Surrogate-model predictions

rutile SnO2 (P42/mnm), C on Sn's site next to Sb on Sn's site | ML-estimated hybrid DFT (HSE06) | association energy (positive means attraction) for (C(Sn)–Sb(Sn))• formed from C(Sn)× + Sb(Sn)•: 0.31 eV
zinc-blende CdTe (F-43m), Ti on Cd's site next to interstitial C | ML-predicted hybrid DFT (HSE06) | association energy (positive means attraction) for Fermi level in the middle of the gap: 0.44 eV
quartz (SiO₂) (P3₂21), rhenium–tin defect pair (Re(Si)–Sn(Si)) | ML-predicted hybrid DFT (HSE06) (remark: shallow levels aren't counted) | charge-state transition level (+3/+2) referenced to the VBM: 0.63 eV
GaN, lanthanum–beryllium defect pair (La(Ga)–Beᵢ) | ML-predicted hybrid DFT (HSE06) | association energy (positive means attraction) for (La(Ga)–Beᵢ)× formed from La(Ga)× + Beᵢ•• + 2 e⁻: 0.44 eV